junction between In0.5Al0.5Sb and In0.5625Al0.4375As (substrate: In0.375Al0.625As(001)) / ML-HSE06 + spin-orbit coupling (remark: this method failed a lab check) / conduction-band offset (second layer minus the first layer) -0.30 eV
junction between AlAs0.1875Sb0.8125 and InP (substrate: In0.5625Al0.4375Sb(001)) / ML-HSE06 + spin-orbit coupling (remark: this method failed a lab check) / conduction-band offset (second layer minus the first layer) -0.82 eV
junction between In0.25Ga0.75As and Ge (substrate: GaAs(110)) / ML-HSE06 + spin-orbit coupling (remark: this method failed a lab check) / conduction-band offset (second layer minus the first layer) 0.16 eV
AlP0.5Sb0.5/Zn0.9375Cd0.0625Te on InP(110) / ML-HSE06 + spin-orbit coupling (remark: this method failed a lab check) / conduction-band offset (second layer minus the first layer) 0.48 eV
Zn0.4375Mg0.5625Te/Al0.1875Ga0.8125As on InP(001) / ML-HSE06 + spin-orbit coupling (remark: this method failed a lab check) / conduction-band offset (second layer minus the first layer) -0.94 eV
junction between GaSb and In0.0625Al0.9375As (substrate: In0.125Al0.875Sb(001)) / ML-HSE06 + spin-orbit coupling (remark: this method failed a lab check) / conduction-band offset (second layer minus the first layer) -0.09 eV
junction between Hg0.3125Cd0.25Mg0.4375S0.6875Se0.3125 and Hg0.25Mg0.75Se (substrate: Zn0.375Cd0.625Se(001)) / ML-HSE06 + spin-orbit coupling (remark: this method failed a lab check) / conduction-band offset (second layer minus the first layer) 0.31 eV
junction between AlAs0.125P0.875 and GaAs0.4375Sb0.5625 (substrate: Ge(110)) / ML-HSE06 + spin-orbit coupling (remark: this method failed a lab check) / conduction-band offset (second layer minus the first layer) 0.18 eV
In0.3125Al0.6875As0.3125P0.6875/In0.4375Al0.1875Ga0.375P on Al0.5Ga0.5As(001) / ML-HSE06 + spin-orbit coupling (remark: this method failed a lab check) / conduction-band offset (second layer minus the first layer) 0.18 eV
In0.125Ga0.875As0.1875Sb0.8125/MgS0.375Te0.625 on GaSb(001) / ML-HSE06 + spin-orbit coupling (remark: this method failed a lab check) / conduction-band offset (second layer minus the first layer) 0.89 eV
junction between AlP and Al0.5625Ga0.4375As0.8125Sb0.1875 (substrate: GaAs(001)) / ML-HSE06 + spin-orbit coupling (remark: this method failed a lab check) / conduction-band offset (second layer minus the first layer) 0.62 eV
junction between Al0.625Ga0.375As and Al0.3125Ga0.6875As0.75Sb0.25 (substrate: In0.375Al0.625As(110)) / ML-HSE06 + spin-orbit coupling (remark: this method failed a lab check) / conduction-band offset (second layer minus the first layer) -0.14 eV